Estimated by a model fitted to DFT

crystal  symmetry  case  theory  result
α-Al2O3  R-3c  Sn on Al's site next to W on Al's site  ML-estimated HSE06  pairing energy ((Sn$_\text{Al}$-W$_\text{Al}$)′′′ formed from Sn$_\text{Al}$′ + W$_\text{Al}$′′, isolated defects minus complex) 0.24 eV
wurtzite GaN  P63mc  P on Ga's site next to P on N's site  ML-HSE06  pairing energy (neutral defects, isolated defects minus complex) 1.04 eV
β-Ga2O3  C2/m  Cd on Ga's site next to interstitial Ga  ML-estimated HSE06  pairing energy (neutral defects, isolated defects minus complex) 4.02 eV
polar orthorhombic HfO$_{2}$  Pca2$_{1}$  complex of a Li dopant on a Hf site and a Sr dopant on a Hf site (Li$_\text{Hf}$–Sr$_\text{Hf}$)  ML-HSE06  pairing energy ((Li$_\text{Hf}$-Sr$_\text{Hf}$)′′′′′ formed from Li$_\text{Hf}$′′′ + Sr$_\text{Hf}$′′, isolated defects minus complex) -0.65 eV
4H-SiC  -  complex of a B dopant on a Si site and a Cd dopant on a Si site (B$_\text{Si}$–Cd$_\text{Si}$)  ML-predicted HSE06  pairing energy ((B$_\text{Si}$-Cd$_\text{Si}$)′′′ formed from B$_\text{Si}$′ + Cd$_\text{Si}$′′, isolated defects minus complex) -0.72 eV
diamond (C)  -  complex of a substitutional Be dopant and a substitutional Re dopant (Be$_\text{C}$–Re$_\text{C}$)  ML-estimated HSE06  pairing energy ((Be$_\text{C}$-Re$_\text{C}$)$^{••}$ formed from Be$_\text{C}$′ + Re$_\text{C}^{•••}$, isolated defects minus complex) 5.08 eV
zircon-type HfSiO$_{4}$  -  complex of a Mo dopant on a Hf site and H in an interstitial position (Mo$_\text{Hf}$–H$_\text{i}$)  estimated HSE06  pairing energy ((Mo$_\text{Hf}$-H$_\text{i}$)′′′ formed from Mo$_\text{Hf}$′′ + H$_\text{i}$′, isolated defects minus complex) -0.03 eV
ZnGaInO$_{4}$  P2/m  complex of a P dopant on an In site and an In vacancy defect (P$_\text{In}$–Vac$_\text{In}$), an ordered alloy  estimated HSE06  pairing energy ((P$_\text{In}$-Vac$_\text{In}$)$^{••}$ formed from P$_\text{In}^{••}$ + Vac$_\text{In}^{×}$, isolated defects minus complex) 0.98 eV
cubic In$_{2}$O$_{3}$  -  complex of a Te dopant on an O site and H in an interstitial position (Te$_\text{O}$–H$_\text{i}$)  ML-predicted HSE06  pairing energy (Fermi energy at the conduction band edge, isolated defects minus complex) 0.24 eV
w-AlN  -  complex of a B dopant on an Al site and Ni in an interstitial position (B$_\text{Al}$–Ni$_\text{i}$)  estimated HSE06  pairing energy ((B$_\text{Al}$-Ni$_\text{i}$)$^{×}$ formed from B$_\text{Al}^{×}$ + Ni$_\text{i}^{×}$, isolated defects minus complex) 0.73 eV
diamond cubic Si  Fd-3m  Mg on Si's site next to interstitial Si  surrogate HSE06  pairing energy ((Mg$_\text{Si}$-Si$_\text{i}$)$^{×}$ formed from Mg$_\text{Si}$′′ + Si$_\text{i}^{••}$, isolated defects minus complex) 3.37 eV
zinc-blende InP  -  complex of a C dopant on an In site and a Lu dopant on an In site (C$_\text{In}$–Lu$_\text{In}$)  ML-estimated HSE06  pairing energy ((C$_\text{In}$-Lu$_\text{In}$)′ formed from C$_\text{In}$′ + Lu$_\text{In}^{×}$, isolated defects minus complex) 0.33 eV